Rough figures, taken from calculations and perturbed at random

Q: What does approximate HSE give for C on Si's site next to C on Si's site in 4H-SiC [P63mc]?
A: The trap depth Ec − Et (2+/+) is 3.04 eV.